Surrogate-model predictions for materials that may not exist.

When Sr5Sn5Se6O9 (Cmc21) is calculated with ML-r2SCAN (remark: without LO-TO splitting), the ω_max(Γ) is 705 1/cm.
When Y3BiO6 (I41/acd) is calculated with ML-r²SCAN+rVV10, the hole effective mass m_h* is 1.28 m₀.
We ran ML-r2SCAN on Sc4MnS7 (Cm) (remark: without LO-TO splitting) and found that its ω_max(Γ) is 357 1/cm.
We ran ML-r²SCAN+rVV10 on lithium tellurite (P4/mmm) and found that its hole effective mass m_h* is 1.69 m₀.